Estimated by a model fitted to DFT

Vanadium migration by the interstitial mechanism in GaAs (F-43m) (zinc-blende, charge +3) was studied in estimated r2SCAN, where its migration barrier equals 1.41 eV.

Within estimated HSE06, substitutional Ta on the Ca sublattice diffusing with a Ca vacancy in the -1 charge state in CaF2 (Fm-3m) (fluorite-type) is found to have a migration barrier of 2.61 eV.

S in interstitial configuration [-2] in zinc-blende ZnTe was studied in ML-estimated r2SCAN, where its migration barrier equals 1.2 eV.

Within ML-estimated HSE06, Cr_C with a neighbouring V_C in the +3 charge state in 4H-SiC is found to have a kinetic barrier to long-range diffusion of 5.35 eV.